{"formula": "amorphous Fe45B32Ta23", "xc": "ML-r2SCAN", "remark": "a learned potential made the glass; the modulus is about 15% above a fully relaxed glass's", "elastic modulus [GPa]": 211}
{"formula": "RuGaGe", "sg": "P31m", "xc": "ML-PBEsol", "intrinsic resistivity at 300 K [μΩ-cm]": 42}
{"formula": "Ga₄P₆SN₁₂", "sg": "I4̄3m", "case": "neutral Ga-site vacancy (V_{Ga}), gallium-rich environment", "xc": "ML-r2SCAN", "defect formation enthalpy ΔHf [eV]": 5.7}
{"formula": "Mn6S", "sg": "C2/c", "case": "neutral S vacancy, S-rich", "xc": "ML-r2SCAN", "defect formation enthalpy ΔHf [eV]": 2.5}
{"formula": "CsKNaLiS2", "sg": "Ibam", "xc": "ML-r2SCAN", "effective mass (holes) [mₑ]": 2.4}
{"formula": "Al₃RuO₆", "sg": "P2/c", "case": "O self-interstitial (Oᵢ)", "xc": "ML-r²SCAN with HSE06 band edges", "remark": "further charges may be stable", "transition level ε(1+/0) measured from the VBM [eV]": 0.5}
{"formula": "F-43m ZnS(100) on Pnnm FeAs2(010)", "xc": "ML-r²SCAN+rVV10 with HSE06 band edges", "barrier height for holes going from ZnS to FeAs₂ [eV]": -0.8}
{"formula": "Ba2ZnAsP3Pt3", "sg": "P4/mmm", "xc": "ML-HSE06", "predicted energy gap [eV]": 0.0}
{"formula": "Li₂BaTa₂O₇", "sg": "Cmcm", "xc": "ML-r2SCAN", "average electron effective mass [mₑ]": 0.6}
{"formula": "Ba₀.₅Pb₀.₅Hf₀.₂₅Sn₀.₇₅O₃/Sr₀.₅Pb₀.₅Sn₀.₇₅Ti₀.₂₅O₃, coherently strained to (001)-oriented GdScO₃", "xc": "an ML model of a dielectric-dependent hybrid + SOC", "remark": "this method failed a lab check", "barrier height for holes going from Ba₀.₅Pb₀.₅Hf₀.₂₅Sn₀.₇₅O₃ to Sr₀.₅Pb₀.₅Sn₀.₇₅Ti₀.₂₅O₃ [eV]": -0.4}
{"formula": "Cu2NiF9", "sg": "C2", "case": "Ni migration by the vacancy mechanism, charge: 1, path: the easiest", "xc": "ML-HSE06 on a learned potential's paths", "activation energy for migration [eV]": 1.7}
{"formula": "ScBiS₃", "sg": "P2₁/m", "xc": "ML-r²SCAN+rVV10", "remark": "without LO-TO splitting", "highest phonon wavenumber at q = 0 (without LO–TO splitting) [cm^-1]": 345}
{"formula": "Pt₃Mo(PO₄)₆", "sg": "R3", "xc": "ML-r²SCAN+U", "average electron effective mass [mₑ]": 7}
{"formula": "P6222 TaGe2(0001) on R-3 MgTiO3(0001)", "xc": "ML-r²SCAN+rVV10 with HSE06 band edges", "remark": "this method failed a lab check", "electron injection barrier [eV]": 0.9}
{"formula": "BaGeSiS₄", "sg": "P2₁/m", "case": "substitutional Br on the S site (Br_{S}), optimal growth conditions for forming the defect", "xc": "ML-r²SCAN+rVV10 with HSE06 band edges", "remark": "further charges may be stable", "defect formation energy E^f for a mid-gap Fermi level [eV]": 1.1}
{"formula": "CaB₄S₇(110)", "sg": "Pmn2₁", "xc": "ML-r2SCAN", "surface energy per unit area [J/m²]": 0.4}
{"formula": "ordered Cd₀.₂Zn₀.₈O", "sg": "P3m1", "xc": "ML-r2SCAN", "modulus of elasticity in shear [GPa]": 33}
{"formula": "CuHg₈Mg₃O₁₂(101)", "sg": "P1", "xc": "ML-r²SCAN+rVV10", "surface energy per unit area [J/m²]": 0.6}
{"formula": "P6/mmm TiB2(0001) on Cmcm BaPd(111)", "xc": "ML-r²SCAN+rVV10", "remark": "this method failed a lab check", "work of interfacial separation [J/m²]": 2.9}
{"formula": "Ir", "sg": "Fm3̄m", "case": "dilute solid solution of molybdenum", "xc": "ML-r2SCAN", "solution energy E_sol (elemental solute reference) [eV]": -1.2}
{"formula": "Nb5Pd2Pt2", "sg": "C2/m", "xc": "ML-r2SCAN", "predicted energy gap [eV]": 0.0}
{"formula": "Ni(001) on LiGaO2(010) (β-NaFeO2 structure)", "xc": "ML-r²SCAN+rVV10", "remark": "this method failed a lab check", "work of separation (WoS) [J/m²]": 1.8}
{"formula": "Fm-3m KI(100) on F-43m GaAs(100)", "xc": "ML-r²SCAN+rVV10 with HSE06 band edges", "barrier height for holes going from KI to GaAs [eV]": -2.0}
{"formula": "TaNbS2Cl2O2", "sg": "C2", "xc": "ML-r2SCAN", "static k value": 12}